Machine-learning estimates, not calculations

According to ML-predicted HSE06, F on N's site next to interstitial Cr in wurtzite GaN (remark: shallow levels aren't counted) has a transition level for +5/+4 relative to the VBM of 0.01 eV.
According to ML-estimated HSE06, F on O's site next to K on Ce's site in fluorite CeO2 (remark: shallow levels aren't counted) has a E(+2/+1) − E_VBM of 0.54 eV.
According to estimated HSE06, the Mo-on-Al substitution directly beside one Cu atom in place of a host Al atom in rhombohedral perovskite LaAlO3 (remark: shallow levels aren't counted) has a E(-1/-2) − E_VBM of 4.3 eV.
According to estimated HSE06, a Ge atom occupying an In site next to substitutional Mn on the Ga sublattice in InGaZnO4 (P2/m) (an ordered alloy) (remark: shallow levels aren't counted) has a ε(+3/+2) referenced to the valence band edge of 0.14 eV.
At the ML-estimated HSE06 level, the P_Si substitutional defect directly beside the V_Si defect in 4H-SiC (remark: shallow levels aren't counted) shows a +1/0 level, VBM-referenced of 0.66 eV.
At the ML-HSE06 level, substitutional As on the N site and a single Mn atom replacing Al side by side in wurtzite AlN (P63mc) (remark: shallow levels aren't counted) shows a (0/-1) level measured from the valence band maximum of 3.01 eV.
According to surrogate HSE06, a complex of Ag substituting for Si and Sb replacing a Si atom in zinc-blende SiGe (an ordered alloy) (remark: shallow levels aren't counted) has a thermodynamic charge transition level (0/-1) from the valence band of 0.56 eV.
At the estimated HSE06 level, the N interstitial directly beside B substituting for Zr in monoclinic ZrO2 (P21/c) (remark: shallow levels aren't counted) shows an energy of the +4/+3 transition above the valence band top of 0.71 eV.
At the surrogate HSE06 level, the Cu_i defect with Lu on the In sublattice as its nearest neighbour in bixbyite In2O3 (remark: shallow levels aren't counted) shows an energy of the +2/+1 transition above the valence band top of 1.47 eV.
According to surrogate HSE06, the nearest-neighbour configuration of Zn substituting for Hf and N on the O sublattice in Hf0.5Zr0.5O2 in hafnia's polar orthorhombic form, with Hf and Zr in alternate (001) planes (remark: shallow levels aren't counted) has a transition level above valence band (+1/-1) of 2.47 eV.
According to surrogate HSE06, a nearest-neighbor pair of Pt at a Si site and Cl in place of one Si atom in silicon (remark: shallow levels aren't counted) has an energy of the +1/0 transition above the valence band top of 0.84 eV.
At the surrogate HSE06 level, the nearest-neighbour configuration of one Br atom in place of a host O atom and Mn at an interstitial site in β-Ga2O3 (remark: shallow levels aren't counted) shows a location of ε(+3/+2) above the valence band edge of 2.17 eV.